Estimates, from a fitted model

# ML-estimated elastic constant C11 [GPa]; ML-estimated Young's modulus [gigapascals]
Ru4LaIn12 = 153 123
NaAlAu3 = 112 68
Mg0.96Mn0.04H2O2 = 156 87
Os2Er = 318 220
Co0.28Pt0.72 = 313 235
Pr0.76Ce0.24Sn3 = 81 65
OsZn = 370 271
Mg2TeO4 (P-62m) = 122 107
Co0.9Sn0.1 (Fm-3m) = 242 199
Ag2GaZn2 = 128 87
GaFeB (Fm-3m) = 296 222
Sn3Al3Y = 101 80
Mg2O = 165 122
RbSF7 = 15.0 12.7
Mn3Rb4Cl10 = 45.7 30.2
PRb3 = 22.1 14.0
Cs0.04K0.96Cl = 40.0 22.6
Sn0.97Al0.03O2 = 279 260
Al3Eu = 121 102
V3B = 389 333
ScPb = 107 86
Cu0.96Au0.04 (Fm-3m) = 173 131
Tb3Ge4B10Ru29 = 392 278
Ru4InSb12 = 171 128
ZnV3 = 211 155
GaAsS4 = 42.1 33.9
ordered Al0.4In0.6N = 273 203
Sc0.11Al0.89N = 335 269
Re0.88Fe0.12 = 555 437
CuCl0.1Br0.9F = 55 30.5
V0.8Cr0.2 = 248 118
PrFe0.21Ru0.79AsO = 212 139